Machine-learning estimates, not calculations

A C_Si substitution next to Li substituting for Si in 4H-SiC (P63mc) was studied in surrogate HSE06 (remark: shallow levels aren't counted), where its distance of the -1/-2 level below the conduction band equals 1.72 eV. W(i) in the 0 charge state in Si (diamond-cubic) was studied in estimated r2SCAN, where its migration barrier equals 1.74 eV. P hopping via vacancies in HfO2 (Pca21) (polar orthorhombic, on O's site, paired with a vacancy of O, charge +1) was studied in surrogate r2SCAN, where its migration barrier equals 1.68 eV. Within ML-HSE06, substitutional fluorine on the nitrogen sublattice next to yttrium at a gallium site in wurtzite GaN (remark: shallow levels aren't counted) is found to have a transition level above valence band (+2/0) of 2.54 eV. Within ML-estimated HSE06, the first-neighbour pair formed by Y on the Al sublattice and Fe at a site normally held by Al in α-Al2O3 is found to have a pair binding energy (Fe_Al(+1) + Y_Al(0) → Fe_Al–Y_Al(+1)) of 0.34 eV. Within surrogate HSE06, the N monovacancy and S substituting for N on neighbouring sites in beta-Si3N4 (P63/m) is found to have a binding energy of the pair in charge state -2 of 1.87 eV. Within ML-HSE06, P on O's site next to W on Zr's site in monoclinic ZrO2 (P21/c) is found to have a binding energy of the pair in charge state +5 of -0.43 eV. Zn at a Ga site beside Fe replacing a Ga atom in zinc-blende GaAs (F-43m) was studied in ML-estimated HSE06, where its charge-conserving binding energy for Fe_Ga(-1) + Zn_Ga(-1) → Fe_Ga–Zn_Ga(-2) equals -0.3 eV. The first-neighbour pair formed by one As atom in place of a host B atom and P substituting for B in hexagonal BN was studied in ML-estimated HSE06 (remark: shallow levels aren't counted), where its energy of the +1/0 transition above the valence band top equals 3.03 eV. Se on the O sublattice adjacent to one Mg atom in place of a host Si atom in alpha-quartz SiO2 (P3221) was studied in estimated HSE06 (remark: shallow levels aren't counted), where its position of the 0/-1 level above the VBM equals 4 eV. An extra, interstitial beryllium atom next to a nitrogen atom at an interstitial site in wurtzite AlN was studied in ML-HSE06, where its binding energy for Be_i(+2) + N_i(0) → Be_i–N_i(+2) equals 1 eV. Within surrogate HSE06, the nearest-neighbour configuration of one F atom in an interstitial position and the P-on-O substitution in β-Ga2O3 is found to have a pair binding energy for a Fermi level at mid-gap of 1.58 eV. One S atom in place of a host O atom and the Li_i defect on neighbouring sites in rutile TiO2 was studied in ML-estimated HSE06 (remark: shallow levels aren't counted), where its ε(+3/+1) above the valence band maximum equals 1.52 eV. Al on Zn's site next to interstitial Ni in wurtzite ZnO was studied in ML-predicted HSE06, where its charge-conserving binding energy for Al_Zn(+1) + Ni_i(+2) → Al_Zn–Ni_i(+3) equals -1.28 eV. A complex of a Ga_P substitution and La at an In site in zinc-blende InP (F-43m) was studied in surrogate HSE06, where its binding energy with pair and constituents neutral equals 0.19 eV. Within ML-HSE06, vacancy-mediated C_O (V_O partner) [+2] in quartz-type GeO2 is found to have a diffusion barrier of 2.81 eV. Within surrogate HSE06, a complex of the V_Ti defect and an extra Li atom between lattice sites at nearest-neighbour separation in tetragonal SrTiO3 is found to have an energy gain upon v_Ti(0) + Li_i(+1) → v_Ti–Li_i(+1) of 0.9 eV. Within ML-estimated HSE06, Al on Mg's site next to P on O's site in rock-salt MgO (remark: shallow levels aren't counted) is found to have a depth of the +4/+2 level below the CBM of 5.76 eV. Within ML-estimated r2SCAN, Mo on the Cd site paired with a Cd vacancy, q = -1 in zinc-blende CdTe is found to have a diffusion barrier of 1.52 eV.